InAl₃FrSbO₉ (P1̄) by ML-r²SCAN -> mean lattice thermal conductivity with one isotope of each element at 300 K by the Boltzmann equation in r2SCAN 3.9 W/(m K)
Ni9AlAs2 (P4/mmm), (115) surface by ML-r²SCAN -> surface energy 1.77 J/m2
CoNbY (P4/nmm) by ML-r²SCAN -> shear modulus 38.6 GPa
Fe₀.₆₄Zr₀.₁₇Cu₀.₁₁Si₀.₀₈ metallic glass by ML-r²SCAN (remark: a learned potential made the glass) -> density 7.29 g/cm³
Y3Pd12Bi (P4/mmm) by ML-r²SCAN -> plasma frequency 3.14 eV
HfGe3O8 (Pmmm) by ML-HSE06 -> estimated band gap 3.78 eV
a-Si₀.₅₈Ge₀.₂₆Zr₀.₀₉La₀.₀₇O₁.₉₆₅ by ML-r2SCAN+rVV10 (remark: a learned potential made the glass) -> Young's modulus 61 GPa
V₅Ni₂O₁₅ (P2/c) by ML-r2SCAN+U (remark: without LO-TO splitting) -> highest zone-center phonon frequency 987 cm-1
a-As₀.₁Sb₀.₁₇Se₀.₃₂S₀.₄₁ by ML-r2SCAN+D3 (remark: a learned potential made the glass) -> formation energy -0.04 eV/atom
Pd₆TiZr (P4/mmm), (2 0 1) facet by ML-r2SCAN+rVV10 -> surface energy 2.20 J/m2
La6Y3Al2GaO18 (C2/c) by ML-r2SCAN+U and HSE06 -> electronic permittivity 3.85
GaAg₂Ge (P2₁/m) by ML-r²SCAN -> formation energy 0.11 eV/atom
VTaO₄ (C2/c) by ML-r2SCAN+U -> hole mass 5.8 m_e
In(101)/diamond-structured C(110) by ML-r2SCAN+rVV10 with HSE06 band edges -> electron barrier 4.10 eV
Pt₂RaS₃ (P4₁2₁2), S-site vacancy (V_S) by ML-DD-RSH-CAM (remark: further charges may be stable) -> transition level above valence band (+1/0) 0.49 eV
NiCs₃O₃ (P2₁/c), at a temperature of 300 K by ML-r2SCAN+U -> isotopically pure lattice thermal conductivity 0.69 W/(m K)
Al(111)/Na₂O(110) by ML-r2SCAN+rVV10 (remark: this method failed a lab check) -> work of separation 1.30 J/m²
fcc Pt, dilute Sc impurity by ML-r²SCAN -> heat of solution from its element -4.37 eV
amorphous Ge26As27Te29Se18 by ML-r2SCAN+D3 (remark: a learned potential made the glass) -> formation energy 0.03 eV/atom
MgCd3O4 (P-43m), interstitial H by an ML model of the study of a defect (r2SCAN, against HSE06's band edges) (remark: further charges may be stable) -> defect's formation energy in mid-gap, under the growth that favours it -0.47 eV
Pt₅Co₆Fe₄Ti₅ (R3m) by ML-PBEsol -> phonon-limited resistivity at 300 K 44.3 μΩ cm
a-Ba₀.₆₈Mg₀.₃₂O by ML-r2SCAN with HSE06's shift (remark: a learned potential made the glass; this method failed a lab check) -> estimated Tauc gap 3.82 eV
amorphous Sn80Ta20 oxide by ML-r2SCAN+rVV10 (remark: a learned potential made the glass) -> formation energy -2.01 eV/atom
a-B₀.₄₃Ti₀.₃Y₀.₂₇O₁.₆₅ by ML-r²SCAN (remark: a learned potential made the glass) -> static dielectric constant 13.9
Zn₄AgGe₄ (I4/mmm) by ML-r²SCAN -> estimated band gap 0.00 eV
Ra2Mn2O5 (Pnnm) by ML-r2SCAN+U -> mean electron effective mass 1.92 m_e
P42/mnm FeGa3(111) on 4H SiC(0001)A by ML-r2SCAN+rVV10 (remark: this method failed a lab check) -> work of separation 3.66 J/m²
RbInTiO4 (P31c) by ML-r²SCAN -> mean electron effective mass 0.59 m_e
Li₂Ti₂Si₂Pb₂O₁₁ (P2₁) by ML-HSE06, on the structure from r2SCAN -> electronic permittivity in HSE06 3.92
Im-3m K(100) on Pm-3m Pd3Sn(111) by ML-r2SCAN+rVV10 (remark: this method failed a lab check) -> work of separation 1.12 J/m²
V₂MoO₈(010) [Cmm2]/BP(110) [F4̄3m] by ML-r2SCAN+rVV10 (remark: this method failed a lab check) -> work of separation 1.89 J/m²
a-SiScAlTiOxNy (Si:Sc:Al:Ti = 36:31:24:9, O:N = 75:25) by ML-r²SCAN (remark: a learned potential made the glass) -> formation energy -2.70 eV/atom